Estimated by a model fitted to DFT

MoN(112̄0)/GdTaO₄(001)
functional: estimated r2SCAN+rVV10
remark: this method failed a lab check: work of separation
work of separation (WoS): 2.66 J/m2

cubic TaN(100)/Ge(100)
functional: estimated r2SCAN+rVV10
remark: this method failed a lab check: work of separation
work of separation (WoS): 1.72 J/m2

Hf(101̄0)/KLaO₂(101̄4)
functional: estimated r2SCAN+rVV10
remark: this method failed a lab check: work of separation
work of separation (WoS): 1.2 J/m2

Fddd TiSi2(111) on Pm-3m LuMg(100)
functional: estimated r2SCAN+rVV10
work of separation (WoS): 3.17 J/m2

LaGa₂(0001)/Sr₃P₄(010)
functional: estimated r2SCAN+rVV10
remark: this method failed a lab check: work of separation
work of separation (WoS): 1.73 J/m2

PtCoO₂(011̄2)/VNi₃(101)
functional: estimated r2SCAN+rVV10
work of separation (WoS): 4.11 J/m2

Ti₆Ge₅(110)/ZrMo₂(111)
functional: estimated r2SCAN+rVV10
work of separation (WoS): 4.44 J/m2

Li(100)/LiPd(0001)
functional: estimated r2SCAN+rVV10
work of separation (WoS): 2.36 J/m2

Cmcm ZrSi(001) on Pnma MoGe2(001)
functional: estimated r2SCAN+rVV10
work of separation (WoS): 2.83 J/m2

LiO(112̄0)/AlGaN₂(100) [wurtzite (11-20)]
functional: estimated r2SCAN+rVV10
work of separation (WoS): 1.75 J/m2

HfGe₂(010)/Fe₄N(111)
functional: estimated r2SCAN+rVV10
work of separation (WoS): 3.89 J/m2

Sn(110)/V₂B₃(111)
functional: estimated r2SCAN+rVV10
work of separation (WoS): 2.11 J/m2

Ni₃Se₂(112̄0)/NdGa₂(101̄1)
functional: estimated r2SCAN+rVV10
work of separation (WoS): 2.88 J/m2

P2/c ZnWO4(110) on Pnma SrZnO2(001)
functional: estimated r2SCAN+rVV10
work of separation (WoS): 2.07 J/m2

Sr₃Sn₂O₇(100)/Mg₂Sn(111)
functional: estimated r2SCAN+rVV10
work of separation (WoS): 1.17 J/m2

Cmcm ZrSi(001) on R-3c IrF3(10-11)
functional: estimated r2SCAN+rVV10
remark: this method failed a lab check: work of separation
work of separation (WoS): 3.9 J/m2

TaB₂(0001)/Sr₂Ge(100)
functional: estimated r2SCAN+rVV10
remark: this method failed a lab check: work of separation
work of separation (WoS): 1.67 J/m2

Nb(110)/ZnSe₂(110)
functional: estimated r2SCAN+rVV10
remark: this method failed a lab check: work of separation
work of separation (WoS): 3.18 J/m2

LuNiSb(100)/NaBr(100)
functional: estimated r2SCAN+rVV10
work of separation (WoS): 0.9 J/m2

PrPt₂(111)/RuAl₂(001)
functional: estimated r2SCAN+rVV10
remark: this method failed a lab check: work of separation
work of separation (WoS): 3.06 J/m2

ThN(111)/Co₂Al₉(101)
functional: estimated r2SCAN+rVV10
work of separation (WoS): 3.29 J/m2

GaAs(111)A/CaMg₂Bi₂(0001)
functional: estimated r2SCAN+rVV10
work of separation (WoS): 0.98 J/m2

monoclinic MoTe₂(001)/Ba₄Ta₂O₉(0001)
functional: estimated r2SCAN+rVV10
remark: this method failed a lab check: work of separation
work of separation (WoS): 0.37 J/m2

Al(001) on Ta2B(101) (CuAl2 structure)
functional: estimated r2SCAN+rVV10
remark: this method has passed no lab check, and failed one on pairs that react
interfacial cleavage energy: 4.05 J/m2

LaPd₃(110)/Sr₂SnS₄(010)
functional: estimated r2SCAN+rVV10
remark: this method failed a lab check: work of separation
work of separation (WoS): 1.34 J/m2

Cu₃Au(111) bonded to RuSi(110)
functional: estimated r2SCAN+rVV10
remark: this method has passed no lab check, and failed one on pairs that react
interfacial cleavage energy: 3.03 J/m2

Ir(111) bonded to ε-TaN-type TaN(112̄0)
functional: estimated r2SCAN+rVV10
remark: this method has passed no lab check, and failed one on pairs that react
interfacial cleavage energy: 2.5 J/m2

W₂C(010)/MgNb₂O₆(010)
functional: estimated r2SCAN+rVV10
remark: this method failed a lab check: work of separation
work of separation (WoS): 3.01 J/m2

ScS(100)/Pd₃B(001)
functional: estimated r2SCAN+rVV10
work of separation (WoS): 1.98 J/m2

P63/mmc K3Sb(10-10) on Fd-3m ZnGa2O4(111)
functional: estimated r2SCAN+rVV10
work of separation (WoS): 2.1 J/m2

Ti₃InN(111)/Ti₃SiC₂(0001)
functional: estimated r2SCAN+rVV10
work of separation (WoS): 4.67 J/m2

NiSb(0001)/Nb₅N₆(0001)
functional: estimated r2SCAN+rVV10
work of separation (WoS): 2.39 J/m2